Estimates, from a fitted model

# ML-estimated a lattice parameter [ångströms]
Pm-3m MnSn0.1667Zn0.1667C0.1333O0.2: 4.26
LiGdMg (P-62m, no. 189): 7.4
CeSiIn3 (P63/mmc, no. 194): 5.06
EuAg2GeSe4 (I-42m, no. 121): 7.3
Te0.648Mo0.162Zr0.034O2 (P6/mmm, no. 191): 9.1
Ti4.81Zr0.19Sn3 (P63/mcm, no. 193): 8.3
TbH1.5O0.5 (Fm-3m, no. 225): 5.43
Eu5Ge3 (I4/mcm, no. 140): 8.8
BiMnSe (P213, no. 198): 6.21
P4/mmm CMn2CeSi2: 4.07
EuMg4In8 (I4/mmm, no. 139): 8.4
R-3c Ca3FeCoO6: 9.1
SnHg6N0.15P3.85Cl6 (P213, no. 198): 12.0
Ge0.54Te4Sn0.46Sb2 (R-3m, no. 166): 4.27
HoPdPb (P-62m, no. 189): 7.6
Hf2Sb3Au (P-4m2, no. 115): 3.94